Mn₂GaCr₃S₈ (R3̄m, rhombohedral), for T = 300 K / ML-r2SCAN / wavenumber below which vibrational modes carry 90% of the heat current 142 cm-1
Ca2Sn5N8 (Cc), at 300 K / ML-r2SCAN / wavenumber below which vibrational modes carry 90% of the heat current 134 cm-1